Estimated by a model fitted to DFT

According to ML-predicted r²SCAN+rVV10, Ga<sub>2</sub>O<sub>3</sub>(100) (β-gallia structure) with a Pt<sub>3</sub>Sn(111) overlayer (remark: this method failed a lab check: a work of adhesion's change between two substrates) has a work of separation of 0.7 J m⁻².